# ML estimates for known or invented materials (not calculations)

- a-(In2O3)0.22(SnO2)0.439(HfO2)0.268(ZnO)0.073: ML-r2SCAN with HSE06's shift (remark: a learned potential made the glass; this method failed a lab check) refractive index n at λ = 633 nm 2.068